At the ML-r2SCAN level, MgBeGeSnN₄ [Pc] shows a static relative permittivity of 9.9. According to ML-r2SCAN+rVV10, a (310)-oriented surface of magnesium tetraboride (MgB₄) [C2/m] has a vacuum work function of 4.25 eV. At the ML-r2SCAN+U level, Sr₃CoNb₂O₉ [P2₁/c] shows a conduction-band effective mass of 1.65 m₀. According to ML-r2SCAN with HSE06 band edges, the point defect Al_Si in moskvinite-(Y) (KNa₂YSi₆O₁₅) (remark: further charges may be stable) has a trap level E_t − E_v (0/−) of 1.62 eV. According to ML-r2SCAN+rVV10, amorphous Si–Al–Ti–O (18.2 at.% Si, 9.8 at.% Al, 7 at.% Ti and 65 at.% O) (remark: a learned potential made the glass) has a ΔE_f of -3.06 eV per atom. According to ML-r2SCAN, amorphous WZnN (atomic ratio W:Zn:N = 54:11:35) (remark: a learned potential made the glass; the modulus is about 15% above a fully relaxed glass's) has an elastic modulus (E) of 199 GPa. At the ML model of a learned potential level, amorphous Al–Si–Y–O (15.4 at.% Al, 12.4 at.% Si, 9.8 at.% Y and 62.5 at.% O) shows a ρ of 3.33 g/cm^3. According to ML-r2SCAN, amorphous Bi95La5 oxide (remark: a learned potential made the glass) has a total dielectric constant (electronic + ionic) of 24.9. At the ML-HSE06 level, BiInTa2O8 [P-1] shows a high-frequency dielectric constant ε_∞ of 4.79. At the ML-r2SCAN and r2SCAN+rVV10 level, Sn₂GeTe₄ [P2₁/c] shows a static relative permittivity of 36.9. According to ML-r2SCAN+rVV10, Fe(110) on NiSi(210) (MnP structure) (remark: this method failed a lab check) has an interfacial work of separation of 3.80 J/m^2. At the ML-r2SCAN+rVV10 level, a Mg₅GaAl₉Te₂₀(011) slab [P1] shows an E_surf of 0.51 J/m^2. At the ML-r2SCAN+rVV10 level, amorphous GeSbTe (atomic ratio Ge:Sb:Te = 42:30:28) (remark: a learned potential made the glass) shows a ρ of 5.70 g/cm^3. At the ML-r2SCAN+rVV10 level, C28H28CuBr2O8 [P-1] shows a compression modulus of 14.1 GPa. According to ML-r2SCAN+rVV10 with HSE06 band edges, I41/amd WB(001) on Fm-3m SrS(100) (remark: this method failed a lab check) has an n-type Schottky barrier height of 1.14 eV. At the ML-r2SCAN+rVV10 level, ZnS(10-10) (P6₃mc)/SiO₂(10-10) (P3₂21) (remark: this method failed a lab check) shows an interfacial work of separation of 1.61 J/m^2.